README: all listed values are machine-learned estimates of what the stated method would give and should not be cited as calculations or measurements. Some random noise has been added.

Property: relaxed work of separation (cost per unit area of detaching the film, with the impurity on the more favourable face); system: Rh(111) bonded to delafossite-type PtCoO2(01-12) with F at 11.6 atoms per nm² in between (remark: this method has passed no lab check, and failed one on pairs that react); ML-predicted r2SCAN+rVV10 value: about 1.2 J/m2.
Going by ML-predicted HSE06, the total cluster binding energy for a single ZnBV defect in silicon (remark: all defects neutral) should be about 2.84 eV.
What does ML-predicted HSE06 give for the binding energy (cost of moving the two defects far apart, all species neutral) of F at an interstitial site with the Ga_Si substitutional defect as its nearest neighbour in ZrSiO4 (I41/amd)? 1.13 eV.
Here the dopant segregation energy (best interface site relative to the semiconductor interior, negative if the interface is preferred) for a single N atom replacing Si at the junction of Sb (arsenic type) and Si(110) (remark: an idealized interface) is given by ML-predicted r2SCAN as -1.8 eV.
If you need the segregation energy (best interface site versus semiconductor bulk, negative values favour pile-up) for the Hf_i defect at the boundary between Ge(001) and a film of VRh (remark: an idealized interface), ML-predicted r2SCAN gives about -3.59 eV.
Entry for K(110)/Ni2Si(100) (Co2Si structure) with N at 2.17 monolayer coverage between film and substrate (remark: this method has passed no lab check, and failed one on pairs that react): ML-predicted r2SCAN+rVV10 interfacial work of separation (both surfaces relaxed, impurity retained by the one that binds it more strongly) = about 1.2 J/m².
The entry for Se at a site normally held by Si sitting between the Re film and the Si(110) surface (remark: an idealized interface) records the ML-predicted r2SCAN segregation energy (energy change on moving the dopant from inside the semiconductor to its most stable interface site) as -2.3 eV.
Question: For a film of Ru(0001) on anti-CdI2-type Ta2C(01-12) with a sheet density of 1.2e15 H atoms per cm² at the interface (remark: this method has passed no lab check, and failed one on pairs that react), what is the relaxed separation work in ML-predicted r2SCAN+rVV10? Answer: 2.88 J/m2.
The ML-predicted HSE06 neutral-pair binding energy for Sb substituting for N immediately neighbouring an extra O atom between lattice sites in cubic BN is 1.8 eV.
The short answer is that the ML-predicted r2SCAN relaxed work of separation (cost per unit area of detaching the film, with the impurity on the more favourable face) for an interface holding 3.3 atoms of C per square nanometre between Al(111) and B-ended ZrB2(0001) (aluminium diboride structure) (remark: not checked against measurements) is 2.21 J/m2.
ML-predicted r2SCAN | substitutional Zn where NiSi (MnP type) meets Ge(001) (remark: an idealized interface) | best-site segregation energy | about -1.0 eV
[ML-predicted HSE06] The pair binding energy (energy of the isolated neutral defects minus that of the neutral pair) for the Na-on-Si substitution paired with C substituting for Ge at nearest-neighbour distance in SiGe is 1.42 eV.
Property: pair dissociation energy (energy needed to split the neutral pair into isolated neutral defects); system: the Ba_Si substitutional defect and the Ca_Si substitutional defect side by side in Si; ML-predicted HSE06 value: 2.76 eV.
If you need the neutral-state binding energy for the Si_S substitutional defect directly beside one Si atom in place of a host W atom in bulk 2H-WS2, ML-predicted HSE06 gives 0.8 eV.
